According to ML-r2SCAN+U and HSE06, triclinic VAlSbO6 (space group P1) has a static dielectric constant of 18.6.
At the ML-r2SCAN with HSE06 band edges level, barium-site lanthanum (La_Ba) in orthorhombic NbRhBa4O8 (space group Cmmm) (remark: further charges may be stable) shows a transition level above valence band (+1/0) of 2.60 eV.